Estimates for ideal, clean interfaces

[ML-predicted r2SCAN+rVV10] F4̄3m InSb(100) with an I4/mmm TiAl₃(101) overlayer (remark: this method failed a lab check: work of separation): W_sep = 1.95 J/m²
[ML-predicted r2SCAN+rVV10] Hf(0001)/LaGaO₃(010) interface (remark: this method failed a lab check: a work of adhesion's change between two substrates): W_sep = 4.02 J/m²
[ML-predicted r2SCAN+rVV10] Au(001)/ZrSi(111) interface (remark: this method has passed no lab check, and failed one on pairs that react): W_sep = 2.82 J/m²
[ML-predicted r2SCAN+rVV10] Cmcm NaAlF4(010) on R-3c NdAlO3(10-14): W_sep = 0.81 J/m²